# ML estimates for materials that may not exist (not first-principles results)

Q: What does ML-r2SCAN shifted to the HSE06 gap give for Cs₂In₂SiS₆ (Cc)?
A: The refractive index at 589 nm is 2.12.

Q: What does ML-r2SCAN shifted to the HSE06 gap give for Cu₁₆CoMo₇O₃₂ (P1)?
A: The refractive index at 589 nm is 2.85.

Task: estimate the ML-r2SCAN shifted to the HSE06 gap result for La2Cu2GeO7 (P-421m).
Answer: refractive index at 589 nm 2.00

Task: estimate the ML-r2SCAN shifted to the HSE06 gap result for BiInSe (P2₁3).
Answer: refractive index at 589 nm 4.33